Estimates for ideal, clean interfaces

| Crystal | Method | Remark | Work of separation [J/m²] |
|---|---|---|---|
| I4/mmm TiGa3(001) on R-3m RbTbS2(10-11) | surrogate r2SCAN+rVV10 | this method failed a lab check: work of separation | 0.8 |
| cubic Al(111) on top of cubic Cr(110) | surrogate r2SCAN+rVV10 | - | 3.8 |
| hexagonal YCu5(0001) on top of rhombohedral Y6WO12(10-11) | surrogate r2SCAN+rVV10 | this method failed a lab check: work of separation | 2.1 |
| I4/mcm Nb5Si3(100) on P2/c ScTaO4(010) | surrogate r2SCAN+rVV10 | this method failed a lab check: work of separation | 1.5 |
| Cmcm CaAg(010) on Pnma Co2Si(001) | surrogate r2SCAN+rVV10 | - | 2.3 |
| orthorhombic Sb2S3(100) on top of cubic RbCl(110) | surrogate r2SCAN+rVV10 | - | 0.2 |
| hexagonal NbN(10-10) on top of rhombohedral Sb(01-15) | surrogate r2SCAN+rVV10 | - | 0.4 |
| cubic SrTiO3(110) on top of orthorhombic SrIn2O4(001) | surrogate r2SCAN+rVV10 | - | 1.6 |